# Estimates from a network trained on simulations for real and hypothetical materials

Task: estimate the ML-r2SCAN result for tetragonal PbGaSbO4 (110) [P4_2/m].
Answer: surface energy 0.35 J m-2

Q: What does ML-r2SCAN give for orthorhombic KLiGd2O4 [Cmcm]?
A: The hole effective mass m_p* is 5.0 m_e.

Q: What does ML-r²SCAN+rVV10 give for rhombohedral Mg3Bi2 [R-3]?
A: The isotopically pure average lattice thermal conductivity at 300 K (r2SCAN, BTE) is 1.34 W m⁻¹ K⁻¹.

Task: estimate the ML-r²SCAN with HSE06 band edges result for an interstitial hydrogen atom in monoclinic LiCuCO3 [P2_1/c] (remark: further charges may be stable).
Answer: acceptor ionization energy (0/−1) 1.60 eV

Task: estimate the ML-r²SCAN+rVV10 result for orthorhombic K4LaZrBiTe7 (110) [Imma].
Answer: valence band maximum below the vacuum level 4.39 eV

Task: estimate the ML-HSE06 result for triclinic C14H10O4N2 [P-1].
Answer: electronic part of the relative permittivity (ε_el) 3.05

Q: What does ML-r2SCAN give for the (11-23) surface of TaNb2O6 [R-3m]?
A: The E_vac − E_F is 4.07 eV.

Task: estimate the ML-r2SCAN result for ZrO2 with a La3Nb overlayer (remark: a learned potential made the glass).
Answer: unrelaxed work of adhesion 3.74 J m-2

Q: What does ML-r2SCAN give for triclinic RbW5ReAsTe7 [P1]?
A: The shear elastic modulus is 18.5 GPa.

Q: What does ML-r2SCAN give for Nb2MoZn6 [I4/mmm]?
A: The shear elastic modulus is 74 GPa.

Q: What does ML-HSE06+SOC give for the In0.4375Ga0.5625As0.625P0.375/Ge interface, strained to GaAs (110) (remark: this method failed a lab check)?
A: The valence band discontinuity ΔE_v (positive if higher in In0.4375Ga0.5625As0.625P0.375) is -0.58 eV.

Task: estimate the ML model of a dielectric-dependent hybrid+SOC result for the Sr0.5Ba0.5HfO3/CaHfO3 interface, strained to SrHf0.5Sn0.5O3 (001) (remark: this method failed a lab check).
Answer: valence band discontinuity ΔE_v (positive if higher in Ba0.5Sr0.5HfO3) -0.07 eV

Task: estimate the ML-G0W0 with spin-orbit coupling result for monoclinic KNbSeI4 [C2].
Answer: estimated E_gap 1.87 eV

Task: estimate the ML-DD-RSH-CAM result for triclinic Y2Hf4Sc4Ti2O21 [P-1].
Answer: estimated E_gap 6.16 eV

Task: estimate the ML-r2SCAN result for orthorhombic Sr7Cu2H6O11 (101) [Pnma].
Answer: valence band maximum below the vacuum level 3.37 eV

Q: What does ML-r2SCAN give for orthorhombic BaP2Se2 (210) [Pnma]?
A: The surface energy is 0.32 J m-2.

Task: estimate the ML-r²SCAN+rVV10 result for monolayer h-BN on PdBi2.
Answer: rigid work of separation 0.27 J m-2

Task: estimate the ML-r²SCAN+rVV10 result for the (10-10) surface of CsAlO(CO3) [P-62m].
Answer: valence band maximum below the vacuum level 5.32 eV

Task: estimate the ML-r²SCAN with HSE06's shift result for amorphous Hf48La44Al8 oxide (remark: a learned potential made the glass; this method failed a lab check).
Answer: estimated band gap energy by the Tauc method 5.48 eV

Task: estimate the ML-r²SCAN+rVV10 result for orthorhombic La2ZnHg5Te5S4 [Ima2].
Answer: shear elastic modulus 15.5 GPa

Q: What does ML-r²SCAN+rVV10 give for amorphous B38H29C33 at 1.384 g/cm³ (remark: a learned potential made the glass)?
A: The modulus of elasticity is 73 GPa.

Q: What does ML-r²SCAN+U give for rhombohedral Li6CrO5Br [R-3c]?
A: The estimated E_gap is 0.68 eV.

Task: estimate the ML-r²SCAN+rVV10 with HSE06 band edges result for TiO2(112) (I4_1/amd) grown on Na3PaF8(110).
Answer: valence band discontinuity ΔE_v (positive if higher in TiO2) 2.25 eV

Task: estimate the ML-HSE06 result for gold on the selenium site in tetragonal Ga2GeSe [I-42d] (remark: further charges may be stable).
Answer: acceptor ionization energy (0/−1) 0.28 eV

Q: What does ML-r2SCAN give for cubic Li2CuSn (110) [F-43m]?
A: The surface energy is 0.88 J m-2.

Task: estimate the ML-r²SCAN+rVV10 with HSE06 band edges result for SrS(100) grown on AlGaAs2(100) [zincblende (110)].
Answer: valence band discontinuity ΔE_v (positive if higher in SrS) -1.42 eV

Task: estimate the ML model of a dielectric-dependent hybrid+SOC result for β-Al1.25In0.5Ga0.25O3/β-Al0.75Ga1.25O3 on β-Al0.25Ga1.75O3(010) (remark: this method failed a lab check).
Answer: valence band discontinuity ΔE_v (positive if higher in β-Al1.25In0.5Ga0.25O3) -0.15 eV

Q: What does ML-r2SCAN give for orthorhombic HfV6Ga6 [Immm]?
A: The intraband plasma frequency is 2.51 eV.

Q: What does an ML model of a dielectric-dependent hybrid+SOC give for the KNbO3/SrHfO3 interface, strained to NaNbO3 (001) (remark: this method failed a lab check)?
A: The valence band discontinuity ΔE_v (positive if higher in KNbO3) is 0.21 eV.

Task: estimate the ML-r2SCAN result for ZrO2 with a Ta3Ru overlayer (remark: a learned potential made the glass; this method failed a lab check).
Answer: effective gate work function φ_m,eff 3.96 eV

Q: What does ML-r²SCAN with HSE06 band edges give for the TiB/Si(111) interface, with As segregation (remark: this method failed a lab check)?
A: The barrier height Φ_Bn is 0.37 eV.

Q: What does ML-r²SCAN+rVV10 with HSE06 band edges give for the Mo(111)/1L-InSe contact (remark: this method failed a lab check)?
A: The barrier height Φ_Bn is 1.00 eV.